Machine-learning estimates, not calculations

We ran ML-predicted HSE06 on a nearest-neighbor pair of a Co interstitial and Sn substituting for Ga in wurtzite GaN (remark: shallow levels aren't counted) and found that its transition level for +1/0 relative to the VBM is 3.07 eV.

We ran ML-estimated HSE06 on Hf(i)(0) in germanium and found that its long-range migration barrier is 1.82 eV.

When a K interstitial beside a Hf atom at an interstitial site in o-HfO2 (space group Pca21) is calculated with estimated HSE06 (remark: shallow levels aren't counted), the transition level above valence band (-3/-4) is 6.06 eV.

We ran estimated r2SCAN on Ni interstitial [+4] in TiO2 (rutile) and found that its rate-limiting migration barrier is 1.55 eV.

When substitutional Y on the Si sublattice paired with a vacancy on the Si site in low quartz (SiO2) is calculated with ML-HSE06, the energy gain upon Y_Si(-1) + v_Si(0) → Y_Si–v_Si(-1) is 3.12 eV.

We ran ML-estimated HSE06 on vacancy-assisted Be on Sc sites (with V_Sc) carrying total charge -4 in Sc2O3 (bixbyite) and found that its migration barrier is 1.93 eV.

When Li on C's site next to interstitial Fe in 4H-SiC is calculated with estimated HSE06, the charge-conserving binding energy for Li_C(0) + Fe_i(+1) → Li_C–Fe_i(+1) is 2.24 eV.

We ran ML-estimated HSE06 on Ta in interstitial configuration [-1] in AlAs (zinc-blende) and found that its migration barrier is 1.75 eV.

We ran surrogate r2SCAN on interstitial Hf carrying total charge +2 in zinc-blende BAs and found that its migration barrier is 2.39 eV.

We ran ML-HSE06 on an As_Zr substitution paired with a F_i interstitial in monoclinic ZrO2 (space group P21/c) (remark: shallow levels aren't counted) and found that its +2/+1 level, VBM-referenced is 0.35 eV.

When arsenic on the aluminum site next to a Ti_Al substitution in wurtzite AlN is calculated with ML-HSE06, the binding energy at E_F = the conduction band's bottom is 0.3 eV.

We ran estimated HSE06 on Ti at a site normally held by Al directly beside the W_Al substitutional defect in alpha-Al2O3 and found that its stabilization energy of the pair in Ti_Al(-1) + W_Al(-2) → Ti_Al–W_Al(-3) is 0.04 eV.

When one Bi atom in place of a host C atom and Sn on the C sublattice on neighbouring sites in C (space group Fd-3m) is calculated with ML-estimated HSE06 (remark: shallow levels aren't counted), the transition level above valence band (+2/+1) is 0.42 eV.

We ran surrogate HSE06 on strontium in place of one zirconium atom paired with zinc at a silicon site in zircon (ZrSiO4) and found that its complex binding energy with E_F at the valence band's top is 0.34 eV.

We ran surrogate HSE06 on a V_S vacancy next to a Ni interstitial in 2H-WS2 and found that its binding energy (positive if they attract) (Fermi level at mid-gap) is 1.14 eV.

We ran surrogate HSE06 on a complex of a Co interstitial and an extra, interstitial O atom in diamond cubic Si (remark: shallow levels aren't counted) and found that its +1/0 level, VBM-referenced is 1.11 eV.

We ran ML-estimated HSE06 on the Ga_P-Mg_In complex in zinc-blende InP and found that its binding energy of the -2 complex is -0.27 eV.

We ran estimated HSE06 on the nearest-neighbour pair of P at a site normally held by Te and La at a site normally held by Cd in zinc-blende CdTe (space group F-43m) and found that its pair binding energy for a Fermi level at mid-gap is 0.61 eV.

We ran estimated HSE06 on a H interstitial beside substitutional C on the Ge sublattice in quartz-type GeO2 (remark: shallow levels aren't counted) and found that its +1/-1 thermodynamic level (from VBM) is 4.52 eV.

When the Nb_W-Si_W pair in bulk 2H-WSe2 is calculated with ML-HSE06 (remark: shallow levels aren't counted), the transition level above valence band (0/-1) is 0.07 eV.

We ran ML-estimated HSE06 on La_Zn + V_Zn complex, q = -1 in ZnO (wurtzite) and found that its migration barrier is 1.7 eV.

When In on Si's site next to Mg on Ge's site in SiGe, ordered as zinc blende (the real alloy is random) is calculated with surrogate HSE06 (remark: shallow levels aren't counted), the -1/-3 charge-state transition energy above the VBM is 1.02 eV.

We ran ML-HSE06 on the Sc_Ga-V_Ga pair in monoclinic Ga2O3 (remark: shallow levels aren't counted) and found that its -2/-3 level relative to the VBM is 2.09 eV.

We ran ML-estimated r2SCAN on mobile interstitial As carrying total charge +5 in La2O3 (space group P-3m1) (hexagonal) and found that its rate-limiting migration barrier is 1.65 eV.

When the +1 state of Mo_int in ZnS (space group F-43m) (zinc-blende) is calculated with ML-r2SCAN, the migration barrier is 0.95 eV.

When a single B atom replacing N immediately neighbouring an interstitial Li atom in bulk hexagonal BN is calculated with estimated HSE06, the binding energy (positive if they attract) (B_N(-2) + Li_i(+1) → B_N–Li_i(-1)) is 3.41 eV.

We ran ML-HSE06 on a nearest-neighbor pair of a copper interstitial and a silicon atom occupying a tin site in alpha-SnO (space group P4/nmm) and found that its binding energy (positive if they attract) (between neutral defects) is 0.31 eV.

We ran surrogate HSE06 on substitutional Ag on the Be site immediately neighbouring a single Si atom replacing Be in wurtzite BeO (remark: shallow levels aren't counted) and found that its -1/-3 level relative to the VBM is 8.8 eV.

We ran ML-HSE06 on Zr on the Ga site beside substitutional Si on the Ga sublattice in zinc-blende GaP (remark: shallow levels aren't counted) and found that its energy of the +2/+1 transition above the valence band top is 1.46 eV.

When the +1 state of the interstitial Pt atom in rhombohedral LiTaO3 is calculated with ML-estimated r2SCAN, the long-range migration barrier is 1.22 eV.

When substitutional Ge on the Ce site in the first coordination shell of Ba occupying one Ce site in fluorite CeO2 is calculated with surrogate HSE06, the E_B (neutral) is 1.05 eV.